| Compound | Symmetry | System | Method | Diffusion barrier [eV] |
|---|---|---|---|---|
| ZnGaAs3 | Pnn2 | Ga diffusing interstitially, ion charge: 3, path: the easiest | ML-r2SCAN on a learned potential's paths | 0.64 |
| YMnAl7Co5 | P3 | Al vacancy migration, path: the easiest | ML-r2SCAN on a learned potential's paths | 0.97 |
| Pd(O2)Cl2 | P-1 | Cl vacancy migration, ion charge: 2, path: the easiest | ML-HSE06 on a learned potential's paths | 0.77 |
| MgCdTe2 | P6_3/mmc | Te diffusing interstitially, path: the easiest | ML-HSE06 on a learned potential's paths | 0.25 |
| Be11Al2Si11P24 | P1 | Be diffusing interstitially, ion charge: 3, path: the easiest | ML-HSE06 on a learned potential's paths | 0.62 |
| Ca3Cd3Hg2Se4S4 | P1 | S diffusing interstitially, path: the easiest | ML-HSE06 on a learned potential's paths | 0.59 |
| GeGa | C2/m | Ga diffusing interstitially, path: the easiest | ML-HSE06 on a learned potential's paths | 0.31 |
| Ti6Mo2S3 | Cmmm | Ti vacancy migration, path: the easiest | ML-r2SCAN+rVV10 on a learned potential's paths | 1.38 |